Estimated by a model fitted to DFT

With ML-estimated r2SCAN+rVV10, we obtain for InAs(110) on LaGaO₃(001) an ideal work of separation of 0.8 J/m2.
Calculations on Ti₂AlN(101̄0) on hexagonal Si₃N₄(112̄0) with ML-estimated r2SCAN+rVV10 (remark: this method failed a lab check: work of separation) yield an ideal work of separation of 3.39 J/m2.
With ML-estimated r2SCAN+rVV10, we obtain for R-3m PtCoO2(0001) on P4/mmm MnAl(201) an ideal work of separation of 5.8 J/m2.
With ML-estimated r2SCAN+rVV10, we obtain for TaSe₃(001) on ScAl₃(110) an ideal work of separation of 1.53 J/m2.
Calculations on hexagonal NbN(101̄2) on PdAs₂(100) with ML-estimated r2SCAN+rVV10 yield an ideal work of separation of 3.5 J/m2.
Calculations on Ta₂C(0001) on Cr₃C₂(001) with ML-estimated r2SCAN+rVV10 yield an ideal work of separation of 5.35 J/m2.
With ML-estimated r2SCAN+rVV10, we obtain for HfGe₂(021) on Yb(110) an ideal work of separation of 2.27 J/m2.
Calculations on Fm-3m SnTe(111) on I4/mmm Ca4As2O(101) with ML-estimated r2SCAN+rVV10 yield an ideal work of separation of 1.05 J/m2.
With ML-estimated r2SCAN+rVV10, we obtain for P6/mmm AlB2(10-11) on Pnma SrZnO2(001) (remark: this method failed a lab check: work of separation) an ideal work of separation of 1.63 J/m2.
Calculations on P6/mmm MgB2(0001) on P63/mmc Zr(0001) with ML-estimated r2SCAN+rVV10 yield an ideal work of separation of 7.02 J/m2.
With ML-estimated r2SCAN+rVV10, we obtain for Ti₂Se(110) on Ru(101̄0) an ideal work of separation of 4.68 J/m2.
Calculations on Pd₇Se₄(110) on GdNbO₄(110) with ML-estimated r2SCAN+rVV10 (remark: this method failed a lab check: work of separation) yield an ideal work of separation of 1.06 J/m2.
Calculations on SrMoO₄(001) on Sr₃Ti₂O₇(001) with ML-estimated r2SCAN+rVV10 yield an ideal work of separation of 0.82 J/m2.
Calculations on Au(001) on a LaGaO₃(120) (orthorhombic perovskite structure) substrate with ML-estimated r2SCAN+rVV10 (remark: this method failed a lab check: a work of adhesion's change between two substrates) yield an ideal work of separation of 0.89 J/m2.
With ML-estimated r2SCAN+rVV10, we obtain for Bi(011̄2) on TiN(100) an ideal work of separation of 0.83 J/m2.
With ML-estimated r2SCAN+rVV10, we obtain for LaSb(100) on AlB2-type YSi₂(101̄0) an ideal work of separation of 1.06 J/m2.
Calculations on TaN(101̄1) [P6̄m2] on RuGe(110) with ML-estimated r2SCAN+rVV10 (remark: this method failed a lab check: work of separation) yield an ideal work of separation of 3.86 J/m2.
With ML-estimated r2SCAN+rVV10, we obtain for LiGa(111) on PdCu₃(111) an ideal work of separation of 2 J/m2.
With ML-estimated r2SCAN+rVV10, we obtain for ZrTe₅(021) on Mo(110) an ideal work of separation of 2.25 J/m2.
Calculations on P63/mmc AlTi4N3(0001) on P63/mcm Zr5Si3(10-10) with ML-estimated r2SCAN+rVV10 yield an ideal work of separation of 4.39 J/m2.
Calculations on Fd-3m MgCu2(100) on P41212 Ti5Si4(001) with ML-estimated r2SCAN+rVV10 yield an ideal work of separation of 3.38 J/m2.
Calculations on InN(0001)B on ZrS₂(0001) with ML-estimated r2SCAN+rVV10 yield an ideal work of separation of 0.41 J/m2.
With ML-estimated r2SCAN+rVV10, we obtain for Al(001) on B-ended MgB2(10−14) (aluminium diboride structure) (remark: this method has passed no lab check, and failed one on pairs that react) an ideal work of separation of 1.77 J/m2.
With ML-estimated r2SCAN+rVV10, we obtain for Fd-3m YRh2(100) on P63/mmc Co(0001) an ideal work of separation of 3.33 J/m2.